Output of a DFT surrogate (not simulated directly).

ML-DFT-r2SCAN gives columbite CdNb2O6 an average linear thermal expansion coefficient at 300 K of 6.2 10⁻⁶/K.
ML-DFT-r2SCAN predicts that W3In on amorphous ZrO2 (remark: a learned potential made the glass) has an unrelaxed work of adhesion of 0.99 J/m^2.
ML-r²SCAN with HSE06 band edges predicts that Nb3Te on ZnO(10-10) (remark: this method failed a lab check) has an n-type barrier height of -0.11 eV.
ML-DFT-r2SCAN gives Fe2Cu3Ga (space group P-3m1) a compression modulus of 155 GPa.
ML-DFT-r2SCAN predicts that a-(MgO)0.883(Al2O3)0.101(Ta2O5)0.017 (remark: a learned potential made the glass) has a formation energy of -2.84 eV atom⁻¹.
ML-r²SCAN with hybrid band edges gives the interface between Si0.8Tm0.2O1.9 and Ga2AsSb (remark: a learned potential made the glass; this method failed a lab check; 4f levels left out) a conduction band offset (barrier for electrons) of 3.73 eV.
ML-r²SCAN+rVV10 gives Ga2S5Sb (space group Pnma) a formation enthalpy of -0.56 eV atom⁻¹.
ML-DFT-r2SCAN gives GaNSnTi4 (space group Cmcm) a plasma frequency ωp of 1.79 eV.
ML-DFT-HSE06 predicts that As-site Te in As4Si2Sr3 (space group C2/c) (remark: further charges may be stable) has a (+/0) donor level above the valence band of 1.47 eV.
ML-DFT-r2SCAN predicts that ErAu on 6H-SiC(0001) has an interfacial energy of 1.51 J/m^2.
ML-DFT-HSE06 gives Cs3O3SV (space group Cm) a predicted VBM–CBM gap of 4.31 eV.
ML-r²SCAN+rVV10 with HSE06 band edges gives CaF2(111) with a Ni(111) overlayer an n-type barrier height of 3.82 eV.
ML-r²SCAN+rVV10 gives Ca3S4Sn(113) surface (space group P4/mmm) (from the bulk band edges) an E_vac − E_VBM of 3.61 eV.
ML-DFT-r2SCAN predicts that Pt3Zn2 (space group P4/mmm) has a plasma frequency ωp of 6.55 eV.
ML-HSE06 + spin-orbit coupling predicts that an AlGaAs (37.5% Al)/In0.3125Al0.3125Ga0.375As0.125P0.875 heterostructure, strained to In0.375Al0.625As (001) (remark: this method failed a lab check) has a ΔEv (Al0.375Ga0.625As relative to In0.3125Al0.3125Ga0.375As0.125P0.875) of 0.28 eV.
ML-DFT-r2SCAN predicts that B4Ba2C3Mo2(0001) surface (space group R-3m) has a workfunction of 2.35 eV.
ML-r²SCAN+rVV10 predicts that the (0001) surface of NaBiTe2 (space group R-3m) has an E_vac − E_VBM of 3.81 eV.
ML-DFT-r2SCAN predicts that crystalline YZrN2/HfO2 (remark: a learned potential made the glass; this method failed a lab check) has an effective work function of the metal on the dielectric of 3.32 eV.
ML-r²SCAN+rVV10 with HSE06 band edges predicts that a trigonal Ag2F(10-10)/cubic Y2O3(110) stack (remark: this method failed a lab check) has an n-type barrier height of 3.26 eV.
ML-r²SCAN+rVV10 predicts that TiSi(001) with a Be(0001) overlayer (remark: this method failed a lab check) has a work of separation (WoS) of 2.66 J/m^2.
ML-DFT-r2SCAN predicts that GeMo2Y (space group Fm-3m) (remark: without LO-TO splitting) has a highest optical phonon frequency at Γ of 221 cm⁻¹.
ML-r²SCAN+rVV10 predicts that LiRbTe2Tl2 (space group P-1) has an effective mass of a hole (m*h) of 0.88 mₑ.
ML-r²SCAN+rVV10 gives a film of antifluorite Na2Te(110) on rock-salt MgO(100) (remark: this method failed a lab check) a work of interfacial separation of 0.31 J/m^2.
an ML model of a dielectric-dependent hybrid + spin-orbit coupling predicts that a LaScO3/NaNbO3 heterostructure, strained to SrSnO3 (001) (remark: this method failed a lab check) has a ΔEv (LaScO3 relative to NaNbO3) of -0.21 eV.